Surrogate-model predictions

crystal	functional	remark	work of separation [J/m²]
Cc Ga2Se3(010) on Pnnm PtO2(010)	ML-predicted r2SCAN+rVV10	-	1.27
cubic YH2(110)/hexagonal BaAg5(11-21)	ML-predicted r2SCAN+rVV10	-	1.53
L12 HfIr3(100)/ilmenite-type CaSnO3(10-14)	ML-predicted r2SCAN+rVV10	this method failed a lab check: work of separation	2.44
hexagonal Hf5Si3(10-10)/anti-ThCr2Si2-type Gd2BiO2(001)	ML-predicted r2SCAN+rVV10	-	2.79
P41212 SiO2(101) on P42/mbc SeO2(100)	ML-predicted r2SCAN+rVV10	-	2.21
R-3m RbLuO2(0001) on P42/mnm GeO2(100)	ML-predicted r2SCAN+rVV10	-	0.56
Fd-3m MgRh2O4(100) on P4/nmm AgLaOS(001)	ML-predicted r2SCAN+rVV10	-	2.11
perovskite GdGaO3(001)/rhombohedral InF3(01-12)	ML-predicted r2SCAN+rVV10	-	2.09
monoclinic HgCdO2(11-1)/rhombohedral AlF3(11-20)	ML-predicted r2SCAN+rVV10	-	0.49
tetragonal NbPd3(112)/SnSe(100) [Pnma]	ML-predicted r2SCAN+rVV10	this method failed a lab check: work of separation	1.56
hexagonal YB2(11-20)/cubic LaPd3(100)	ML-predicted r2SCAN+rVV10	-	3.45
cubic TbHg(111)/cubic BeSe(110)	ML-predicted r2SCAN+rVV10	this method failed a lab check: work of separation	1.19
hexagonal Tb(0001)/AuCu3-type TmIn3(100)	ML-predicted r2SCAN+rVV10	-	2.53
cubic Fe3O4(100)/L21 Co2FeAl(100)	ML-predicted r2SCAN+rVV10	-	3.22
rutile RuO2(100)/fcc Cu(100)	ML-predicted r2SCAN+rVV10	-	2.01
cubic PdCu3(111)/cubic LuMg(100)	ML-predicted r2SCAN+rVV10	-	3.4
fluorite-type PtIn2(111)/tetragonal CaO2(001)	ML-predicted r2SCAN+rVV10	this method failed a lab check: work of separation	0.71
P63/mmc Mg(0001) on I-42d CuAlS2(101)	ML-predicted r2SCAN+rVV10	this method failed a lab check: work of separation	0.74
cubic Nb3Sn(100)/cubic AuZn(111)	ML-predicted r2SCAN+rVV10	-	3.26
cubic InP(110)/orthorhombic YAlO3(100)	ML-predicted r2SCAN+rVV10	-	0.68
monoclinic MoO2(10-1)/orthorhombic FeP2(001)	ML-predicted r2SCAN+rVV10	this method failed a lab check: work of separation	2.32
P-31m Ta2N(11-2-1) on C2/m TaSb2(20-1)	ML-predicted r2SCAN+rVV10	-	2.54
A15 Cr3Si(110)/monoclinic PbTi3O7(101)	ML-predicted r2SCAN+rVV10	this method failed a lab check: work of separation	1.95
monoclinic LaNbO4(010)/TiO2(100) [P42/mnm]	ML-predicted r2SCAN+rVV10	-	0.58
cubic HfPdSn(110)/perovskite KMgH3(110)	ML-predicted r2SCAN+rVV10	-	1.72
stannite Cu2CdSnTe4(101)/CsCl-type TlCl(110)	ML-predicted r2SCAN+rVV10	-	0.37
hexagonal SrAg5(0001)/rhombohedral Ni3S2(10-11)	ML-predicted r2SCAN+rVV10	-	1.62
F-43m BeTe(110) on Pm-3m Ca3SnO(110)	ML-predicted r2SCAN+rVV10	-	0.5
CsCl-type NdHg(100)/tetragonal BaMoO4(001)	ML-predicted r2SCAN+rVV10	this method failed a lab check: work of separation	1.42
orthorhombic Ru5Si3(010)/tetragonal LaCuOS(001)	ML-predicted r2SCAN+rVV10	this method failed a lab check: work of separation	2.68
cubic PrB6(111)/orthorhombic Ag2SeO4(001)	ML-predicted r2SCAN+rVV10	this method failed a lab check: work of separation	2.48
C2/m Pt3Si(11-1) on Pm-3m SrTiO3(100)	ML-predicted r2SCAN+rVV10	this method failed a lab check: work of separation	1.47